Crystal, Theory, ΦBn [eV]
Al2SiO5(101)/Rh(111) interface, ML-r²SCAN+rVV10 with HSE06 band edges, 3.22
Au(001) on MgCO3(10−14) (calcite structure), ML-r²SCAN+rVV10 with HSE06 band edges, 3.32